Learned estimates of DFT results for real and hypothetical materials (not first-principles results).

Compound  Space group  Functional  Ionization potential [eV]
rhombohedral MgPa2CO4 (01-12) surface  R-3m  ML-r²SCAN  3.98
monoclinic Li3Sc2TiS6 (10-1) surface  C2/m  ML-r²SCAN  4.23
cubic Ba3AsCl3 (110) surface  Pm-3m  ML-r2SCAN+rVV10  2.73
tetragonal FrHfO2F (101) surface  P4/mmm  ML-r2SCAN+rVV10  5.33